{"formula": "F-43m CdTe(110) on P213 FeSi(110)", "xc": "ML-r2SCAN+rVV10 with HSE06 band edges", "valence-band offset (film minus the substrate) [eV]": -0.53}